Estimates for ideal, clean interfaces

Crystal & Theory & Remark & Result \\
\hline
InSe (0001) [P6$_{3}$/mmc]/orthorhombic PtF$_{4}$ (100) & ML-r2SCAN+rVV10 & - & separation work 0.6 J m-2 \\
I4/mmm HfH2(101) on I41/amd Sn(101) & ML-r2SCAN+rVV10 & - & separation work 1.9 J m-2 \\
cubic LaPd$_{3}$ (110)/cubic YIr$_{2}$ (110) & ML-r2SCAN+rVV10 & - & separation work 3.7 J m-2 \\
monoclinic TaSe$_{3}$ (001)/orthorhombic CdP$_{2}$ (010) & ML-r2SCAN+rVV10 & this method failed a lab check: work of separation & separation work 0.6 J m-2 \\
P-3m1 Ta2C(10-10) on P6/mmm YSi2(10-10) & ML-r2SCAN+rVV10 & - & separation work 4 J m-2 \\
Fm-3m CoSi2(110) on P6/mmm TaB2(10-12) & ML-r2SCAN+rVV10 & - & separation work 3.5 J m-2 \\
oP$_{10}$-CrB$_{4}$ (001)/monoclinic ZrSe$_{3}$ (001) & ML-r2SCAN+rVV10 & this method failed a lab check: work of separation & separation work 1 J m-2 \\
rhombohedral RbSmO$_{2}$ (10-14)/tetragonal K$_{2}$PdCl$_{4}$ (100) & ML-r2SCAN+rVV10 & - & separation work 0.6 J m-2 \\
α-Al (110)/tetragonal MnF$_{2}$ (110) & ML-r2SCAN+rVV10 & this method failed a lab check: work of separation & separation work 1.1 J m-2 \\
cubic VH$_{2}$ (111)/cubic Rb$_{2}$O (111) & ML-r2SCAN+rVV10 & this method failed a lab check: work of separation & separation work 0.4 J m-2 \\
Pnma Ni2Ge(101) on Pm-3m Ni3Ge(111) & ML-r2SCAN+rVV10 & - & separation work 3.4 J m-2 \\
orthorhombic Ni$_{2}$Si (101)/orthorhombic Au$_{2}$O$_{3}$ (110) & ML-r2SCAN+rVV10 & this method failed a lab check: work of separation & separation work 4.7 J m-2 \\
I41/amd HfSiO4(110) on I4/mmm CaO2(001) & ML-r2SCAN+rVV10 & - & separation work 0.6 J m-2 \\
Pm-3m Sr3BiN(100) on P41212 SiO2(001) & ML-r2SCAN+rVV10 & - & separation work 3.1 J m-2 \\
hexagonal LaZn$_{5}$ (10-10)/cubic SrS (100) & ML-r2SCAN+rVV10 & this method failed a lab check: work of separation & separation work 0.9 J m-2 \\
P6/mmm CoSn(20-21) on P-31m Ta2N(0001) & ML-r2SCAN+rVV10 & - & separation work 4.2 J m-2 \\
cubic TiW (110) [bcc (110)]/orthorhombic NbB (001) & ML-r2SCAN+rVV10 & - & separation work 4.8 J m-2 \\
I41/amd BaCu2O2(001) on Fm-3m LiH(100) & ML-r2SCAN+rVV10 & - & separation work 0.9 J m-2 \\
Cu3Au-type HfIr$_{3}$ (111)/cubic Laves phase YPt$_{2}$ (111) & ML-r2SCAN+rVV10 & - & separation work 4.3 J m-2 \\
α-Th (100)/tetragonal W$_{2}$B (001) & ML-r2SCAN+rVV10 & - & separation work 3.6 J m-2 \\
Mg(0001) on Nb2O5(111) (B-type pentoxide structure) & ML-r2SCAN+rVV10 & this method failed a lab check: a work of adhesion's change between two substrates & ideal work of separation (W$_{sep}$) 1.5 J m-2 \\
monoclinic TaAs$_{2}$ (10-1)/rutile-type IrO$_{2}$ (101) & ML-r2SCAN+rVV10 & - & separation work 1.9 J m-2 \\
α-Ti$_{3}$SiC$_{2}$ (0001)/cubic Laves phase NdMg$_{2}$ (111) & ML-r2SCAN+rVV10 & - & separation work 3.3 J m-2 \\
cubic BaMoO$_{3}$ (110)/CsCl-type PrMg (100) & ML-r2SCAN+rVV10 & - & separation work 2.5 J m-2 \\